# Properties predicted by machine learning for known or invented materials (not simulated directly)

formula & space group & case & method & result \\
\hline
ZrTi5Co6 & Cmmm & - & ML-r2SCAN & unscreened plasma energy of free electrons 4.1 eV \\
MgGa2SnN4 & I-42m & - & ML-HSE06 & predicted least direct gap 2.4 eV \\
monoclinic BiIn6Pt5 & P2/m, #10 & - & ML-r2SCAN & states at Fermi level 0.34 per eV per atom \\
monoclinic DyO6SbSr2 & P2_1/c, #14 & temperature: 300 K & ML-r2SCAN & lattice thermal diffusivity 1.4 mm²/s \\
orthorhombic Cd2MgS2Te4Zn3 & Cmc2_1, #36 & - & ML-r²SCAN+rVV10 & elastic constant (C12) 37 GPa \\
Ra6Mn2Po3O16 & Pca21 & - & ML-r2SCAN & distance to the next valence band 0.01 eV \\
tetragonal Ba3Cl8Pb & I4/mmm, #139 & - & ML-r²SCAN shifted to the HSE06 gap with spin–orbit coupling & direct absorption at 589 nm 0 per μm \\
InGa3 & P63/mmc & - & ML-r2SCAN & resistivity times mean free path along best axis 6.8 ×10⁻¹⁶ Ω m² \\